Estimates, from a fitted model

# ML-estimated Debye temperature θ_D [kelvin]
CuRhI2 | 159
Al2As4Ca3 | 317
LuDy | 176
Mn1.68Sn2.32 | 271
Y2Co | 199
Ni6W6N (Fd-3m) | 408
SbOI | 157
LaRu5 | 282